crystal & symmetry & system & method & remark & result \\
\hline
Rb3Ca5AgP9O30 & Immm & - & ML-DFT-r2SCAN & - & ε$_∞$ 2.77 \\
Ba$_2$O$_2$(O$_2$) & No. 164 & - & ML-r2SCANh & - & ε$_∞$ 3.16 \\
Sc$_2$Ni$_2$Sn & No. 71 & - & ML-DFT-r2SCAN & - & ρ(300 K) 31.6 uOhm cm \\
MgFeP$_2$O$_7$ & No. 5 & (20$\bar{1}$) facet & ML-r2SCAN+U & - & ionization energy 5.63 eV \\
Sr$_3$SnO & No. 221 & Sr_Sn + Sn_Sr antisite pair, charge: 0 & ML-r2SCAN+rVV10 & - & site-exchange energy for two neighboring atoms 7.72 eV \\
Mo$_3$CrFe$_2$N & No. 47 & - & ML-DFT-r2SCAN & - & predicted band gap 0.00 eV \\
Y$_3$Si$_5$/3C-SiC(110) metal-semiconductor junction & - & - & ML-DFT-r2SCAN & - & interfacial energy per unit area (γ$_{int}$) 1.98 J/m2 \\
non-crystalline SiO$_2$-BaO-Nb$_2$O$_5$-ZrO$_2$ (molar ratio 43.6:32.4:11.7:12.3) & - & - & ML-r2SCAN+rVV10 & a learned potential made the glass & density ρ 4.18 g/cm^3 \\
non-crystalline C$_7$Si$_{93}$ (ρ = 2.368 g/cm³) & - & - & ML-r2SCAN+rVV10 & a learned potential made the glass & Young's modulus (Y) 125 GPa \\
Ti$_5$Sn$_3$/AlGaN$_2$(10$\bar{1}$0) metal-semiconductor junction & - & - & ML-r2SCAN with HSE06 band edges & this method failed a lab check & electron injection barrier 1.38 eV \\
1L-GaSe/Cu$_3$Au(111) interface & - & - & ML-r2SCAN+rVV10 & - & W$_{ad}$ (unrelaxed) 0.56 J/m2 \\
Ba3Mg7Ga4 & C2/m & (100) surface & ML-DFT-r2SCAN & - & electron work function 2.63 eV \\